Q: What does ML-r2SCAN with HSE06 band edges give for the sulfur vacancy in tetragonal CaCuFS (P4/nmm) (remark: further charges may be stable)?
A: The acceptor level (−/0) above E_v is 2.80 eV.

Q: What does ML-HSE06 give for amorphous Rh62Si38 oxynitride with 8% N (remark: a learned potential made the glass)?
A: The predicted E_gap (incl. tail states) is 3.64 eV.

Task: estimate the ML-r2SCAN+rVV10 result for a monoclinic I4InRb(001) slab (P21/c) (from the bulk band edges).
Answer: E_vac − E_VBM 6.45 eV

Task: estimate the ML-r2SCAN result for monoclinic S30Ti29 (Cm).
Answer: E_form -1.62 eV atom⁻¹

Task: estimate the ML-r2SCAN result for SrRhAtO6 (P312).
Answer: bulk elastic modulus 91 GPa

Q: What does ML-r2SCAN give for the B_N + N_B antisite pair in monoclinic B4N2O3 (Cm) (charge: 0)?
A: The defect formation energy E_form of a closely spaced antisite pair is 7.22 eV.

Task: estimate the ML-r2SCAN result for a cubic AuGaRu2(210) slab (F-43m).
Answer: E_vac − E_F 4.70 eV

Task: estimate the ML model of a dielectric-dependent hybrid+SOC result for the K0.5Na0.5TaO3/AgTa0.25Sb0.75O3 interface, strained to KTa0.75Nb0.25O3 (001) (remark: this method failed a lab check).
Answer: valence band offset (first layer relative to the second layer) -0.63 eV

Q: What does ML-HSE06 give for F2Mg3O4Si norbergite?
A: The predicted VBM–CBM gap is 7.03 eV.

Q: What does ML-r2SCAN with HSE06 band edges give for iron replacing scandium in hexagonal Sc2O2S (scandium oxysulphide) (P63/mmc) (in the growth limit that most favours this defect) (remark: further charges may be stable)?
A: The formation energy (E_F = E_g/2) is 1.45 eV.

Q: What does ML-r2SCAN give for hexagonal Ge3Hf5O (P63/mcm)?
A: The ρ(300 K) is 55 μΩ-cm.

Task: estimate the ML-r2SCAN result for a crystalline MoNi electrode on a-ZrO2, interfacial oxygen 4.5 nm⁻² (remark: a learned potential made the glass).
Answer: work per unit area to separate the interface without relaxation 2.96 J/m2

Q: What does ML-r2SCAN give for monoclinic Au6GaSn2 (C2/m)?
A: The bulk elastic modulus is 96 GPa.

Task: estimate the ML-r2SCAN result for a dilute solid solution of ruthenium in hexagonal Hf (hafnium metal) (P63/mmc).
Answer: solution energy E_sol (elemental solute reference) 0.50 eV

Q: What does ML-r2SCAN+rVV10 give for monoclinic AgBiCl5Na (C2/c)?
A: The hole effective mass m_h* is 2.88 m_0.

Task: estimate the ML-r2SCAN, quasi-harmonic to first order result for hexagonal Sn3Th5 (P63/mcm).
Answer: direction-averaged linear expansion coefficient α_L(300 K) computed with the r2SCAN functional 8.8 ppm/K